## Pb6UO12 in R3
ML-r2SCAN results
formation energy from the elements: -1.56 eV/atom

## AlTaO4(015) surface in Pnc2
ML-r2SCAN results
surface energy γ: 1.45 J/m2

## Zr5Ga2Sb2(130) surface in Cmcm
ML-r2SCAN results
surface energy γ: 1.46 J/m2

## BaCo4Au(10-10) surface in P-6m2
ML-r2SCAN results
surface energy γ: 0.73 J/m2